Task: estimate the ML-HSE06 + spin-orbit coupling result for In0.75Al0.25Sb/In0.3125Al0.6875As0.5P0.5 on InP(001) (remark: this method failed a lab check).
Answer: E_c(second layer) - E_c(first layer) 0.0 eV

Task: estimate the ML-HSE06 + spin-orbit coupling result for the In0.3125Al0.6875N–In0.25Al0.4375Ga0.3125N heterointerface grown on AlN(0001) (remark: this method failed a lab check).
Answer: E_c(second layer) - E_c(first layer) 0.0 eV

Task: estimate the ML-HSE06 + spin-orbit coupling result for the Al0.3125In0.6875Sb–Al0.3125Ga0.6875As0.625P0.375 heterointerface grown on GaAs(110) (remark: this method failed a lab check).
Answer: E_c(second layer) - E_c(first layer) 0.6 eV

Q: What does ML-HSE06 + spin-orbit coupling give for the In0.1875Ga0.8125As0.0625Sb0.9375–InAs heterointerface grown on InAs(110) (remark: this method failed a lab check)?
A: The E_c(second layer) - E_c(first layer) is -0.8 eV.

Q: What does ML-HSE06 + spin-orbit coupling give for the GaSb–CdSe heterointerface grown on AlSb(001) (remark: this method failed a lab check)?
A: The E_c(second layer) - E_c(first layer) is -0.6 eV.

Q: What does ML-HSE06 + spin-orbit coupling give for the Al0.6875Ga0.3125P–In0.6875Al0.1875Ga0.125P heterointerface grown on InP(001) (remark: this method failed a lab check)?
A: The E_c(second layer) - E_c(first layer) is 0.2 eV.

Q: What does ML-HSE06 + spin-orbit coupling give for AlAs/Si0.625Ge0.375 on Si0.955Ge0.045(110) (remark: this method failed a lab check)?
A: The E_c(second layer) - E_c(first layer) is 0.1 eV.

Task: estimate the ML-HSE06 + spin-orbit coupling result for the InAs0.4375P0.5625–In0.6875Al0.3125As0.75Sb0.25 heterointerface grown on GaSb(001) (remark: this method failed a lab check).
Answer: E_c(second layer) - E_c(first layer) 0.2 eV

Task: estimate the ML-HSE06 + spin-orbit coupling result for In0.75Ga0.25As/Zn0.3125Mg0.6875Se on InP(001) (remark: this method failed a lab check).
Answer: E_c(second layer) - E_c(first layer) 1.0 eV

Q: What does ML-HSE06 + spin-orbit coupling give for the In0.25Ga0.75As0.5625P0.4375–In0.0625Al0.6875Ga0.25As heterointerface grown on GaAs(001) (remark: this method failed a lab check)?
A: The E_c(second layer) - E_c(first layer) is 0.3 eV.

Task: estimate the ML-HSE06 + spin-orbit coupling result for the In0.3125Ga0.6875N–In0.0625Al0.1875Ga0.75N heterointerface grown on GaN(0001) (remark: this method failed a lab check).
Answer: E_c(second layer) - E_c(first layer) 0.9 eV

Task: estimate the ML-HSE06 + spin-orbit coupling result for the GaAs0.5Sb0.5–In0.4375Ga0.5625As heterointerface grown on InP(001) (remark: this method failed a lab check).
Answer: E_c(second layer) - E_c(first layer) -0.4 eV

Task: estimate the ML-HSE06 + spin-orbit coupling result for GaP/In0.125Al0.125Ga0.75P on AlP(001) (remark: this method failed a lab check).
Answer: E_c(second layer) - E_c(first layer) 0.0 eV

Task: estimate the ML-HSE06 + spin-orbit coupling result for the In0.625Ga0.375As0.875P0.125–Cd0.3125Mg0.6875S heterointerface grown on InP(110) (remark: this method failed a lab check).
Answer: E_c(second layer) - E_c(first layer) 0.6 eV

Q: What does ML-HSE06 + spin-orbit coupling give for the Si0.125Ge0.875–Hg0.125Mg0.875S heterointerface grown on GaAs(001) (remark: this method failed a lab check)?
A: The E_c(second layer) - E_c(first layer) is 0.0 eV.

Task: estimate the ML-HSE06 + spin-orbit coupling result for the In0.875Ga0.125As0.625P0.375–In0.625Al0.375As0.875P0.125 heterointerface grown on InAs0.875P0.125(001) (remark: this method failed a lab check).
Answer: E_c(second layer) - E_c(first layer) 0.4 eV

Q: What does ML-HSE06 + spin-orbit coupling give for the AlAs0.25Sb0.75–In0.875Al0.125As0.1875P0.8125 heterointerface grown on Ge(110) (remark: this method failed a lab check)?
A: The E_c(second layer) - E_c(first layer) is 0.1 eV.

Task: estimate the ML-HSE06 + spin-orbit coupling result for the ZnSe–In0.25Ga0.75As0.625P0.375 heterointerface grown on GaAs(001) (remark: this method failed a lab check).
Answer: E_c(second layer) - E_c(first layer) -0.1 eV

Task: estimate the ML-HSE06 + spin-orbit coupling result for GaAs0.625P0.375/Zn0.125Cd0.6875Mg0.1875Se on InSb(110) (remark: this method failed a lab check).
Answer: E_c(second layer) - E_c(first layer) 0.6 eV

Q: What does ML-HSE06 + spin-orbit coupling give for Al0.25Ga0.75N/In0.1875Al0.5Ga0.3125N on AlN(10−10) (remark: this method failed a lab check)?
A: The E_c(second layer) - E_c(first layer) is -0.3 eV.

Task: estimate the ML-HSE06 + spin-orbit coupling result for the In0.625Al0.375As0.6875P0.3125–Al0.125Ga0.875As0.0625Sb0.9375 heterointerface grown on GaAs(001) (remark: this method failed a lab check).
Answer: E_c(second layer) - E_c(first layer) 0.1 eV

Q: What does ML-HSE06 + spin-orbit coupling give for the Al0.625Ga0.375P–Al0.9375Ga0.0625P heterointerface grown on Al0.625Ga0.375P(001) (remark: this method failed a lab check)?
A: The E_c(second layer) - E_c(first layer) is -0.2 eV.

Task: estimate the ML-HSE06 + spin-orbit coupling result for In0.1875Ga0.8125As0.625P0.375/Si0.03125Ge0.84375Sn0.125 on GaAs(001) (remark: this method failed a lab check).
Answer: E_c(second layer) - E_c(first layer) -0.1 eV

Task: estimate the ML-HSE06 + spin-orbit coupling result for the CdSe–CdS heterointerface grown on Zn0.125Cd0.875Se(001) (remark: this method failed a lab check).
Answer: E_c(second layer) - E_c(first layer) 0.1 eV